Estimated by a model fitted to DFT

Pm-3n Mo3Ge(100) on P21/m Ir4Si5(001)
functional: ML-r²SCAN+rVV10
work of interfacial separation: 3.98 J/m2

orthorhombic AlGaN2(100) [wurtzite (11-20)] on top of orthorhombic LaGaO3(001)
functional: ML-r²SCAN+rVV10
work of interfacial separation: 2.24 J/m2

AlB2-type ThNi2(10-10) on top of zircon-type CaCrO4(100)
functional: ML-r²SCAN+rVV10
remark: this method failed a lab check: work of separation
work of interfacial separation: 2.66 J/m2

cubic TaC(100) on top of cubic SiC2N4(100)
functional: ML-r²SCAN+rVV10
remark: this method failed a lab check: work of separation
work of interfacial separation: 1.21 J/m2

Ag(001)/VN(110)
functional: ML-r²SCAN+rVV10
remark: this method has passed no lab check, and failed one on pairs that react
work of separation (WoS): 1.97 J/m2

tetragonal Mn3Ga(001) on top of monoclinic BiVO4(010)
functional: ML-r²SCAN+rVV10
remark: this method failed a lab check: work of separation
work of interfacial separation: 2.19 J/m2

Pm-3m BaSnO3(100) on R-3m RbLuS2(0001)
functional: ML-r²SCAN+rVV10
work of interfacial separation: 0.6 J/m2

orthorhombic Cu3Sn(100) on top of fcc Pt(111)
functional: ML-r²SCAN+rVV10
work of interfacial separation: 3.99 J/m2

hexagonal Mg(0001) on top of tetragonal SrCu2O2(100)
functional: ML-r²SCAN+rVV10
remark: this method failed a lab check: work of separation
work of interfacial separation: 0.99 J/m2

rosiaite-type PbSb2O6(10-11) on top of triclinic HfZrO4(101) [baddeleyite (-101)]
functional: ML-r²SCAN+rVV10
work of interfacial separation: 1.99 J/m2

cubic NdB6(111) on top of cubic AlAs(110)
functional: ML-r²SCAN+rVV10
remark: this method failed a lab check: work of separation
work of interfacial separation: 0.86 J/m2

fcc Al(111) on top of TiSi2(001) (Fddd)
functional: ML-r²SCAN+rVV10
work of interfacial separation: 2.75 J/m2